Learned estimates of DFT results for materials that may not exist (not calculations)

Within ML-DFT-r2SCAN, MgYAl in Imma is found to have a lowest plasmon energy of 13 eV.

Sc<sub>4</sub>Co<sub>3</sub>Zn in P4/mmm was studied in ML-DFT-r2SCAN, where its lowest plasmon energy equals 14 eV.

LaGa<sub>2</sub>Zn<sub>9</sub> in I4<sub>1</sub>/amd was studied in ML-DFT-r2SCAN, where its lowest plasmon energy equals 13 eV.

Ti<sub>2</sub>Ir<sub>2</sub>Rh in P4/mbm was studied in ML-DFT-r2SCAN, where its lowest plasmon energy equals 12 eV.

Zr6FeSn2 in P-62m was studied in ML-DFT-r2SCAN, where its lowest plasmon energy equals 16 eV.

ZrCu<sub>5</sub>Zn<sub>2</sub> in I4/mmm was studied in ML-DFT-r2SCAN, where its lowest plasmon energy equals 14 eV.

Within ML-DFT-r2SCAN, Nb<sub>2</sub>Pd<sub>6</sub>Pt in C2/m is found to have a lowest plasmon energy of 10 eV.

BaAu<sub>3</sub>Ga<sub>2</sub> in Pnma was studied in ML-DFT-r2SCAN, where its lowest plasmon energy equals 11 eV.

Within ML-r²SCAN+rVV10, Sr<sub>3</sub>Si<sub>2</sub>Sb<sub>2</sub> in Immm is found to have a lowest plasmon energy of 12 eV.

Within ML-DFT-r2SCAN, Y<sub>3</sub>Sn in P6<sub>3</sub>/mmc is found to have a lowest plasmon energy of 13 eV.

Within ML-DFT-r2SCAN, CaRh<sub>4</sub>O<sub>8</sub> in R-3m is found to have a lowest plasmon energy of 5 eV.

Within ML-DFT-r2SCAN, Ti3CrC in C2/m is found to have a lowest plasmon energy of 15 eV.

Within ML-DFT-r2SCAN, Au<sub>3</sub>YAl<sub>2</sub> in P2<sub>1</sub>/m is found to have a lowest plasmon energy of 13 eV.

Within ML-DFT-r2SCAN, Mg<sub>2</sub>Pd<sub>4</sub>InSb<sub>3</sub> in P-4m2 is found to have a lowest plasmon energy of 14 eV.

Within ML-DFT-r2SCAN, La2Y2CoPd3 in P4/mmm is found to have a lowest plasmon energy of 11 eV.

HfPdCu in Pnma was studied in ML-DFT-r2SCAN, where its lowest plasmon energy equals 13 eV.

LaCuAsP in Imm2 was studied in ML-DFT-r2SCAN, where its lowest plasmon energy equals 15 eV.

Ba<sub>3</sub>YMg<sub>4</sub> in P4/mmm was studied in ML-DFT-r2SCAN, where its lowest plasmon energy equals 9 eV.

K<sub>3</sub>PdHg<sub>2</sub> in Immm was studied in ML-DFT-r2SCAN, where its lowest plasmon energy equals 3 eV.

YRu<sub>3</sub>P<sub>2</sub> in C2/m was studied in ML-DFT-r2SCAN, where its lowest plasmon energy equals 21 eV.

Within ML-DFT-r2SCAN, CaTi2Ru in Immm is found to have a lowest plasmon energy of 11 eV.

Within ML-DFT-r2SCAN, HfZrGaIr in F-43m is found to have a lowest plasmon energy of 16 eV.

Within ML-DFT-r2SCAN, Ni2GaGe3 in P-4m2 is found to have a lowest plasmon energy of 18 eV.

Within ML-DFT-r2SCAN, LaPtPO in P6<sub>3</sub>/mmc is found to have a lowest plasmon energy of 4 eV.